Neither calculated nor measured, every value below is a machine-learned model's estimate of what the named method would find. Some random noise has been added.

In the case of the Pt(111)/polar orthorhombic hafnia-type ZrO2(210) boundary decorated with 0.62 ML of O (remark: not checked against measurements), the relaxed work of separation from surrogate r2SCAN is about 0.54 J/m².
When an interface holding H at 0.42 monolayer coverage between W(110) and S-ended Ti2SC(0001) (211 MAX structure) (remark: this method has passed no lab check, and failed one on pairs that react) is treated with surrogate r2SCAN+rVV10, the relaxed work of separation is 2.2 J/m2.
Question: For Ta(110) on HfO2(101) (tetragonal zirconia structure) with C at a coverage of 0.56 ML trapped beneath the film (remark: this method failed a lab check: a work of adhesion's change between two substrates), what is the interfacial work of separation (both surfaces relaxed, impurity retained by the one that binds it more strongly) in surrogate r2SCAN+rVV10? Answer: 1.4 J/m2.
In this work, the interfacial work of separation (both surfaces relaxed, impurity retained by the one that binds it more strongly) for ZrO2(101) (tetragonal zirconia structure) coated with Co(0001), with 0.22 ML of F at the boundary (remark: not checked against measurements) at the surrogate r2SCAN level is about 1.24 J/m2.
The work of separation after relaxation for Cu(111) bonded to Y2O3(110) (bixbyite structure) with a sheet density of 6.3e14 C atoms per cm² in between (remark: this method failed a lab check: a work of adhesion's change between two substrates), according to surrogate r2SCAN+rVV10, is about 1.00 J/m2.
Using surrogate r2SCAN, we find that the interfacial work of separation for Rh(001) on CaTiO3(100) (orthorhombic perovskite structure) with 0.25 ML of C where the two meet (remark: not checked against measurements) is 0.6 J/m2.
Surrogate r2SCAN puts the work of separation after relaxation for the Ag(111)/C-ended tungsten carbide-type WC(0001) stack with an amount of S equivalent to 0.86 ML between the layers (remark: not checked against measurements) at 0.38 J/m2.
The surrogate r2SCAN impurity-modified work of separation for CuAu(101)/Zr-ended aluminium diboride-type ZrB2(0001) with 0.67 ML of Cl between film and substrate (remark: not checked against measurements) is 0.13 J/m2.
For reference, the surrogate r2SCAN+rVV10 work of separation for a film of TiN(001) on ζ-Fe2N-type Mo2C(111) with 4.8 atoms of B per square nanometre at the interface (remark: this method has passed no lab check, and failed one on pairs that react) is 2.8 J/m2.
Our surrogate r2SCAN+rVV10 estimate of the work of separation for the Cu(111)-on-Al2O3(11-20) (corundum structure) interface carrying 7.5e14 atoms/cm² of S (remark: this method failed a lab check: a work of adhesion's change between two substrates) is 0.6 J/m².
